Compound	Space group	Method	Result
YScO2(O2)	Imma	ML-DFT (r2SCAN)	high-frequency dielectric constant 4.0
lithium gallium sulfide Li5GaS4	P21/m	ML-DFT (r2SCAN)	high-frequency dielectric constant 4.1
yttrium scandium gallium oxide YScGa4O9	Cc	ML-DFT (r2SCAN)	optical dielectric constant calculated with r2SCAN 3.7
calcium zirconium tin oxide Ca2ZrSn2O8	C2/m	ML-hybrid DFT (HSE06)	high-frequency dielectric constant 3.4